Surrogate-model predictions

With surrogate r2SCAN+rVV10, we obtain for a hexagonal YCu₅(10-10)/L21 Co₂FeAl(111) stack a work of separation of 3.49 J/m².
Calculations on a fluorite-type HgF₂(110)/rhombohedral GaF₃(10-14) stack with surrogate r2SCAN+rVV10 yield a work of separation of 0.91 J/m².
With surrogate r2SCAN+rVV10, we obtain for an orthorhombic IrSi(101)/hexagonal MoSe₂(0001) stack (remark: this method failed a lab check: work of separation) a work of separation of 0.52 J/m².
With surrogate r2SCAN+rVV10, we obtain for MgB₂(10−11) covered by Re(0001) (remark: this method has passed no lab check, and failed one on pairs that react) a work of separation of 4.13 J/m².
Calculations on a cubic Ir(111)/tetragonal Sr₂ZnN₂(110) stack with surrogate r2SCAN+rVV10 (remark: this method failed a lab check: work of separation) yield a work of separation of 2.05 J/m².
With surrogate r2SCAN+rVV10, we obtain for Tl(0001) on Ta2O5(100) (B-type pentoxide structure) (remark: this method failed a lab check: a work of adhesion's change between two substrates) a work of separation of 0.51 J/m².
With surrogate r2SCAN+rVV10, we obtain for a hexagonal ZrB₂(10-11)/cubic ZrRu(110) stack a work of separation of 4.55 J/m².
Calculations on a rhombohedral MgAl₂Se₄(0001)/trigonal CaCd₂As₂(0001) stack with surrogate r2SCAN+rVV10 yield a work of separation of 0.28 J/m².
With surrogate r2SCAN+rVV10, we obtain for a cubic YZn(110)/hexagonal TaB₂(10-11) stack a work of separation of 2.94 J/m².
Calculations on a tetragonal CoPt(001)/hexagonal Ho(10-11) stack with surrogate r2SCAN+rVV10 yield a work of separation of 4.44 J/m².
With surrogate r2SCAN+rVV10, we obtain for a rhombohedral LiPb(11-20)/orthorhombic ScAlO₃(110) stack (remark: this method failed a lab check: work of separation) a work of separation of 1.09 J/m².
With surrogate r2SCAN+rVV10, we obtain for Fm-3m Li2Se(110) on P4/mmm K2PtCl4(201) a work of separation of 0.23 J/m².
With surrogate r2SCAN+rVV10, we obtain for P6/mmm HfB2(0001) on Cmcm CaSO4(001) (remark: this method failed a lab check: work of separation) a work of separation of 0.95 J/m².
Calculations on Fm-3m Ca(111) on I41md TaAs(103) with surrogate r2SCAN+rVV10 yield a work of separation of 2.1 J/m².
With surrogate r2SCAN+rVV10, we obtain for a cubic Nb₃Al₂C(100)/tetragonal Pd₄Se(001) stack a work of separation of 4.7 J/m².
With surrogate r2SCAN+rVV10, we obtain for a hexagonal ScB₂(10-11)/PbFCl-type BaHBr(001) stack (remark: this method failed a lab check: work of separation) a work of separation of 0.77 J/m².
With surrogate r2SCAN+rVV10, we obtain for R-3m CuInO2(01-12) on Cmc21 Zn2PN3(100) a work of separation of 0.9 J/m².
With surrogate r2SCAN+rVV10, we obtain for Fm-3m Cu(111) on Pm-3m RbCaF3(110) (remark: this method failed a lab check: work of separation) a work of separation of 0.56 J/m².
Calculations on a MAX-phase Ti₂AlN(0001)/rhombohedral TlBiTe₂(0001) stack with surrogate r2SCAN+rVV10 (remark: this method failed a lab check: work of separation) yield a work of separation of 1.38 J/m².
With surrogate r2SCAN+rVV10, we obtain for an orthorhombic IrSi(010)/α-Ga(111) stack a work of separation of 2.56 J/m².
Calculations on an antifluorite Rh₂P(100)/orthorhombic Sb₂S₃(100) stack with surrogate r2SCAN+rVV10 (remark: this method failed a lab check: work of separation) yield a work of separation of 2.57 J/m².
With surrogate r2SCAN+rVV10, we obtain for a cubic Yb(111)/hexagonal MoSe₂(0001) stack (remark: this method failed a lab check: work of separation) a work of separation of 1.17 J/m².
With surrogate r2SCAN+rVV10, we obtain for Ni(111) on TiC(001) (rock salt structure) (remark: this method has passed no lab check, and failed one on pairs that react) a work of separation of 3.42 J/m².
With surrogate r2SCAN+rVV10, we obtain for CoO-terminated PtCoO₂(01−11) covered by In(101) (remark: this method has passed no lab check, and failed one on pairs that react) a work of separation of 2.05 J/m².
Calculations on a hexagonal Ti₂InN(0001)/orthorhombic Bi₂GeO₅(100) stack with surrogate r2SCAN+rVV10 (remark: this method failed a lab check: work of separation) yield a work of separation of 4.69 J/m².
With surrogate r2SCAN+rVV10, we obtain for CuZn(110) on CaMoO4(112) (scheelite structure) (remark: this method failed a lab check: a work of adhesion's change between two substrates) a work of separation of 0.52 J/m².
Calculations on SrMoO₄(001) covered by Cd(0001) with surrogate r2SCAN+rVV10 (remark: this method failed a lab check: a work of adhesion's change between two substrates) yield a work of separation of 0.38 J/m².
With surrogate r2SCAN+rVV10, we obtain for P63/mmc Ti2GaN(10-10) on P42/mnm MgF2(100) (remark: this method failed a lab check: work of separation) a work of separation of 0.81 J/m².
With surrogate r2SCAN+rVV10, we obtain for a cubic HoTe(100)/orthorhombic RuP₂(101) stack (remark: this method failed a lab check: work of separation) a work of separation of 1.95 J/m².
Calculations on I4/mmm Ca4Sb2O(001) on I4/mmm Sr4P2O(001) with surrogate r2SCAN+rVV10 yield a work of separation of 1.17 J/m².
Calculations on a hexagonal Zn(0001)/zinc-blende BeTe(111)B stack with surrogate r2SCAN+rVV10 (remark: this method failed a lab check: work of separation) yield a work of separation of 0.6 J/m².
With surrogate r2SCAN+rVV10, we obtain for a monoclinic Cu₂SiS₃(010)/orthorhombic RbO(001) stack a work of separation of 0.34 J/m².